Machine-learning estimates, not calculations

α-quartz silicon(IV) oxide [P3₂21], defect pair of a Re atom occupying a Si lattice site and a Mg atom occupying a Si lattice site by surrogate HSE => binding energy (positive if they attract) (Fermi level at mid-gap) 2.39 eV
InP (indium monophosphide), defect pair of an interstitial C atom and a Nb atom occupying an In lattice site by ML-estimated HSE (remark: shallow levels aren't counted) => transition level above valence band (+1/0) 0.87 eV
diamond cubic Si [Fd-3m], Bi on Si's site next to interstitial Na by ML-HSE (remark: shallow levels aren't counted) => transition level above valence band (+2/+1) 0.78 eV
anatase TiO2 [I41/amd], Mn on Ti's site next to Zn on Ti's site by ML-predicted HSE (remark: shallow levels aren't counted) => transition level above valence band (+3/+1) 0.83 eV
HfZrO₄ (hafnium zirconate) [Pc], defect pair of a P atom occupying a Zr lattice site and a Mn atom occupying a Hf lattice site, ordered arrangement of the alloy atoms by surrogate HSE => binding energy (positive if they attract) (Mn_Hf(-3) + P_Zr(-1) → Mn_Hf–P_Zr(-4)) 0.12 eV
m-zirconium oxide, defect pair of a K atom occupying a Zr lattice site and a Cl atom occupying an O lattice site by ML-HSE (remark: shallow levels aren't counted) => transition level above valence band (0/-2) 1.69 eV
GaSb (gallium(III) antimonide), migration of the Ge_Ga–V_Ga pair, -1 charge state by surrogate r²SCAN => migration barrier 1.63 eV
wurtzite beryllium monoxide [P6₃mc], migration of the Ge_Be–V_Be pair, neutral by ML-predicted r²SCAN => migration barrier 2.37 eV
GaN (gallium mononitride), defect pair of the N self-interstitial and an Y atom occupying a Ga lattice site by estimated HSE => binding energy (positive if they attract) (Y_Ga(0) + N_i(0) → Y_Ga–N_i(0)) 0.32 eV
monoclinic hafnium dioxide, defect pair of an O vacancy and a P atom occupying a Hf lattice site by ML-HSE => binding energy (positive if they attract) (P_Hf(-3) + v_O(0) → P_Hf–v_O(-3)) 1.57 eV
ZrSiO4 [I41/amd], Ga on Si's site next to a vacancy of O by surrogate HSE => binding energy (positive if they attract) (Ga_Si(-1) + v_O(0) → Ga_Si–v_O(-1)) 0.78 eV
β-Si3N4 [P63/m], Lu on Si's site next to interstitial Li by estimated HSE => binding energy (positive if they attract) (Lu_Si(-1) + Li_i(+1) → Lu_Si–Li_i(0)) 0.97 eV